Output of a DFT surrogate for possibly hypothetical materials:

With ML-HSE06 + spin-orbit coupling, we obtain for Si0.5625Ge0.3125Sn0.125/Si on Ge(001) (remark: this method failed a lab check) a barrier height for electrons going from Si₀.₅₆₂₅Ge₀.₃₁₂₅Sn₀.₁₂₅ to Si of -0.54 eV. Calculations on the interface of GaSb with AlP₀.₅Sb₀.₅ grown on InP(001) with ML-HSE06 + spin-orbit coupling (remark: this method failed a lab check) yield a barrier height for electrons going from GaSb to AlP₀.₅Sb₀.₅ of -0.29 eV.